zinc molybdenum nitride ZnMo₃N₆ (No. 160), substitutional C on the N site (CN)
functional: ML-r2SCAN with HSE06 band edges
remark: further charges may be stable
acceptor level (-/0) above Ev: 0.07 eV